Machine-learning estimates, not calculations

* SrSn2As2(0001)/LaRu2(111) interface: ML-r²SCAN+rVV10 work of separation (WoS) 1.48 J/m²
* TiSi2(111) (C49 structure) covered by Ta(110): ML-r²SCAN+rVV10 (remark: this method has passed no lab check, and failed one on pairs that react) interfacial cleavage energy 3.94 J/m²
* Y2BiO2(001)/Nd2O3(0001) interface: ML-r²SCAN+rVV10 (remark: this method failed a lab check: work of separation) work of separation (WoS) 1.43 J/m²
* Ni3Si(100)/BaH2(001) interface: ML-r²SCAN+rVV10 (remark: this method failed a lab check: work of separation) work of separation (WoS) 2 J/m²
* NaI(110)/Bi2Sn2O7(110) interface: ML-r²SCAN+rVV10 work of separation (WoS) 0.34 J/m²
* Fe(110)/MnPt(001) interface: ML-r²SCAN+rVV10 work of separation (WoS) 4.4 J/m²
* Ti-terminated Ti2AlC(0001) (211 MAX structure) covered by AgMg(110): ML-r²SCAN+rVV10 (remark: this method has passed no lab check, and failed one on pairs that react) interfacial cleavage energy 3.15 J/m²
* TiTe2(0001)/Mo(111) interface: ML-r²SCAN+rVV10 work of separation (WoS) 1.86 J/m²
* Ni3Ge(110)/ThN(100) interface: ML-r²SCAN+rVV10 work of separation (WoS) 3.53 J/m²
* NbSi2(10-10)/HfSe3(001) interface: ML-r²SCAN+rVV10 (remark: this method failed a lab check: work of separation) work of separation (WoS) 1.36 J/m²
* monoclinic MoO2(10-1)/SmRh(110) interface: ML-r²SCAN+rVV10 work of separation (WoS) 2.64 J/m²
* LaZn(110)/ScN(100) interface: ML-r²SCAN+rVV10 (remark: this method failed a lab check: work of separation) work of separation (WoS) 1.45 J/m²